Estimated by a model fitted to DFT

ML-estimated r²SCAN+rVV10 run on Pnma SrNbO3(010)/Pm-3m KMgH3(100) stack (remark: this method failed a lab check: work of separation) finished: work of separation = 1.09 J/m²
ML-estimated r²SCAN+rVV10 run on Pm-3m ScPt(110)/Pm-3m YbPd(111) stack finished: work of separation = 2.54 J/m²
ML-estimated r²SCAN+rVV10 run on film of Pd(001) on SrVO3(110) (remark: this method has passed no lab check, and failed one on pairs that react) finished: work of separation = 1.39 J/m²
ML-estimated r²SCAN+rVV10 run on Pm-3m ErMg(111)/Pm-3m MgAu(110) stack finished: work of separation = 2.16 J/m²
ML-estimated r²SCAN+rVV10 run on Fm-3m LaSe(100)/P213 RhSi(100) stack finished: work of separation = 1.99 J/m²
ML-estimated r²SCAN+rVV10 run on Pm-3n V3Ge(110)/Pnma Co2Si(100) stack finished: work of separation = 5.91 J/m²
ML-estimated r²SCAN+rVV10 run on film of La(111) on AlN(11−20) (remark: this method failed its lab check) finished: work of separation = 2.09 J/m²
ML-estimated r²SCAN+rVV10 run on P4/mbm Nb3B2(111)/Pnma PdGe(101) stack finished: work of separation = 3.42 J/m²
ML-estimated r²SCAN+rVV10 run on Im-3m Mo(111) on I-42d CuPN2(100) (remark: this method failed a lab check: work of separation) finished: work of separation = 4.16 J/m²
ML-estimated r²SCAN+rVV10 run on P4/mmm NbRu(101) on P63/mmc BaAgP(10-10) (remark: this method failed a lab check: work of separation) finished: work of separation = 1.84 J/m²
ML-estimated r²SCAN+rVV10 run on P63/mcm Hf5Si3(10-10)/I-42d CuGaSe2(110) stack (remark: this method failed a lab check: work of separation) finished: work of separation = 2.59 J/m²
ML-estimated r²SCAN+rVV10 run on I4/m Ba2CaWO6(001)/Pbcm CaNb2O4(100) stack finished: work of separation = 1.55 J/m²
ML-estimated r²SCAN+rVV10 run on P6/mmm ScB2(11-20)/P2/c Lu2WO6(100) stack (remark: this method failed a lab check: work of separation) finished: work of separation = 2 J/m²
ML-estimated r²SCAN+rVV10 run on Pnnm PtGe2(110)/R-3m RbTmS2(10-14) stack (remark: this method failed a lab check: work of separation) finished: work of separation = 0.76 J/m²
ML-estimated r²SCAN+rVV10 run on Immm Ti3B4(001)/I41/amd YPO4(110) stack (remark: this method failed a lab check: work of separation) finished: work of separation = 1.41 J/m²
ML-estimated r²SCAN+rVV10 run on film of Be(0001) on MgWO4(010) (remark: this method failed a lab check: a work of adhesion's change between two substrates) finished: work of separation = 0.52 J/m²